Estimates, from a fitted model

# ML-estimated volume per atom [Å³/atom]
Sr6YGeBi3O10, 18.6
Ce3SbO7, 14.5
Cmc21 BaB5O7F3, 11.5
SnCr, 18.1
BaLi2Br4, 28
VNaRb2Br6, 31
Ti1.038Fe0.912Pd0.01Mn0.04H1.9, 8.1
SrSnGe3O9, 14.2
Y3Mn3Cu7Si5, 15.3
CoMo3, 14.4
PdK2Cl4I2, 30
CrP5C6Cl5F5, 21
Zr3CsCl3O, 23
AlMgLi2F7, 10.5
TlAl6H2Br4N2O4, 18.5
Tl4Ge5S12, 26
Mg(ScO2)2, 11.7
BiFeNd3S7, 23
CaGe6O5Pb2H4, 16.1
Sr0.1Li3Ca0.9MnN3, 11.1
NbSbF8, 15.9
BiLi3H8O7, 9.4
Ga0.92Sc0.08Bi25O39, 16.3
InK2Br5, 33
CoVSe2, 16.9
Mn3Dy, 17.0
Rb2As4PbO12, 16.4
orthorhombic CdSrS2 (#62), 24
Cs2Cr3C3H3S4O6, 17.5
MnCsRb2F6, 18.9
Si5AuPH5BrO, 17.7
InMnRbTe3, 36